Estimates from a network trained on simulations for possibly hypothetical materials (not calculations):

monoclinic NiCr3O6 [Pc, #7]; ML-r2SCAN+U; interband imaginary permittivity ε″ at 3 eV 1.53
PNi2Ga3 [P6/mmm]; ML-DFT-r2SCAN; interband imaginary permittivity ε″ at 3 eV 13.9
rhombohedral ZrIn3Ga3Au9 [R3m, #160]; ML-DFT-r2SCAN; interband imaginary permittivity ε″ at 3 eV 10.4
orthorhombic Hf2MnTe2S2 [Pmmn, #59]; ML-DFT-r2SCAN; interband imaginary permittivity ε″ at 3 eV 9.6
tetragonal CaAu2PdAg [P4/nmm, #129]; ML-DFT-r2SCAN; interband imaginary permittivity ε″ at 3 eV 8.2
ZrCoCd [P63mc]; ML-DFT-r2SCAN; interband imaginary permittivity ε″ at 3 eV 16.7
Mo3Al [Pm-3n]; ML-DFT-r2SCAN; interband imaginary permittivity ε″ at 3 eV 25.1
tetragonal CaAu5Zn2 [P4/mmm, #123]; ML-DFT-r2SCAN; interband imaginary permittivity ε″ at 3 eV 4.85